Estimated by a model fitted to DFT

With ML-predicted DFT-HSE06, we obtain for a Be-on-Hf substitution next to a Cu interstitial defect in monoclinic HfO$_{2}$ (remark: shallow levels aren't counted) a transition level above valence band (0/-1) of 3.13 eV.

With ML-estimated DFT-HSE06, we obtain for an Al-on-Si substitution next to a Ge-on-C substitution in zinc-blende SiC (remark: shallow levels aren't counted) a transition level above valence band (+1/0) of 0.36 eV.